Surrogate-model predictions

{"formula": "rhombohedral LiTaO3", "sg": "R3c, rhombohedral", "case": "interstitial Mn diffusion, rhombohedral, 1+ charge state", "xc": "estimated r2SCAN", "migration barrier [eV]": 1.33}
{"formula": "Ge", "sg": "Fd-3m", "case": "O migration by the interstitial mechanism, diamond-cubic, charge -2", "xc": "estimated r2SCAN", "migration barrier [eV]": 1.32}
{"formula": "cubic SiC", "sg": "F-43m, cubic", "case": "Va_Si-mediated S_Si diffusion, 3C, 2- charge state", "xc": "ML-estimated HSE06", "migration barrier [eV]": 4.61}
{"formula": "HfO2", "sg": "P21/c", "case": "Mn migration by the interstitial mechanism, monoclinic, charge 0", "xc": "ML-estimated r2SCAN", "migration barrier [eV]": 2.64}
{"formula": "Si", "case": "Va_Si-mediated Be_Si diffusion, 2+ charge state", "xc": "surrogate r2SCAN", "migration barrier [eV]": 1.47}
{"formula": "YF3", "sg": "Pnma", "case": "W migration by the interstitial mechanism, orthorhombic, charge +6", "xc": "ML-r2SCAN", "migration barrier [eV]": 2.65}
{"formula": "HfSiO4", "sg": "I41/amd", "case": "vanadium migration by the interstitial mechanism, zircon-type, charge +5", "xc": "ML-estimated HSE06", "migration barrier [eV]": 1.12}
{"formula": "AlN", "case": "interstitial Co diffusion, 3+ charge state", "xc": "ML-estimated HSE06", "migration barrier [eV]": 2.8}